Formula & Symmetry & Case & Theory & Remark & Transition level above valence band (+1/0) [eV] \\
\hline
BaP₃ & C2/m & germanium substituting for phosphorus & ML-DD-RSH-CAM & further charges may be stable & 0.1 \\
P₂Te₂O₉ & Cc & nitrogen substituting for oxygen & ML-DD-RSH-CAM & further charges may be stable & 1.3 \\
Na3InCr2O6 & P4/mmm & Zn on In's site & ML-hybrid DFT (HSE06) & further charges may be stable & 0.2 \\
Y₄C₇ & P2₁/c & boron substituting for carbon & ML-r²SCAN with HSE06 band edges & further charges may be stable & 0.1 \\
RuSr₂K₃O₆ & C2/m & yttrium substituting for strontium & ML-hybrid DFT (HSE06) & further charges may be stable & 2.4 \\
hafnia & P2₁/c & tin substituting for hafnium & ML-r²SCAN with HSE06 band edges & further charges may be stable & 0.4 \\
wurtzite-stannite CdCu₂SiSe₄ & - & ytterbium substituting for cadmium & ML-hybrid DFT (HSE06) & further charges may be stable & 0.2 \\
TaCu₂LiSe₄ & P4̄2m & copper antisite on the lithium site & ML-r²SCAN+rVV10 with HSE06 band edges & further charges may be stable & 0.1 \\
SnCdCu₂Se₂S₂ & C2 & hydrogen at an interstitial site & ML-r²SCAN with HSE06 band edges & further charges may be stable & 0.8 \\
CaSnO3 & Pnma & La on Ca's site & ML-hybrid DFT (HSE06) & further charges may be stable & 4.2 \\
Cd₂HgSe₃ & Cmc2₁ & selenium antisite on the mercury site & ML-DD-RSH-CAM & further charges may be stable & 0.5 \\
AgBi3O2(PO4)2 & P1 & interstitial Ag & ML-hybrid DFT (HSE06) & further charges may be stable & 2.5 \\
BeHgSe₂ & I4̄2d & indium substituting for mercury & ML-r²SCAN with HSE06 band edges & further charges may be stable & 1.9 \\
ordered inverse spinel zinc orthotitanate & - & chromium substituting for titanium & ML-hybrid DFT (HSE06) & further charges may be stable & 1.0 \\
AgBr·2H₂O & P2₁/c & copper vacancy & ML-r²SCAN+rVV10 with HSE06 band edges & further charges may be stable & 0.7 \\
MgC2O4 & P21/c & C vacancy & ML-hybrid DFT (HSE06) & further charges may be stable & 1.3 \\